SrVZn2In2Au (space group Cm) was studied in ML-r²SCAN, where its imaginary permittivity ε″ at 633 nm equals 26.2.
La4Y4AlAu2 (space group C2/m) was studied in ML-r²SCAN, where its imaginary permittivity ε″ at 633 nm equals 20.9.
Cu2IrSeO2 (space group C2/m) was studied in ML-r²SCAN, where its imaginary permittivity ε″ at 633 nm equals 8.5.
Within ML-r²SCAN, BaY2Ga2Pd2 (space group P-3m1) is found to have an imaginary permittivity ε″ at 633 nm of 11.9.
Mo2CrMn3 (space group P4/mmm) was studied in ML-r²SCAN, where its imaginary permittivity ε″ at 633 nm equals 24.5.
Y3Hf4Ti (space group Pmm2) was studied in ML-r²SCAN, where its imaginary permittivity ε″ at 633 nm equals 21.4.
Within ML-r²SCAN, NbPt3Rh4 (space group R-3m) is found to have an imaginary permittivity ε″ at 633 nm of 34.7.
Within ML-r²SCAN, Zr5Ge3Te (space group C2/c) is found to have an imaginary permittivity ε″ at 633 nm of 17.6.
Within ML-r²SCAN, O5ZnSn4 (space group P4/mmm) is found to have an imaginary permittivity ε″ at 633 nm of 5.4.
MgZrPtSc (space group F-43m) was studied in ML-r²SCAN, where its imaginary permittivity ε″ at 633 nm equals 17.5.
YCrGe12Pt7Rh12 (space group Pc) was studied in ML-r²SCAN, where its imaginary permittivity ε″ at 633 nm equals 22.9.
Within ML-r2SCAN+rVV10, La4FeBiSe2 (space group P2/m) is found to have an imaginary permittivity ε″ at 633 nm of 8.6.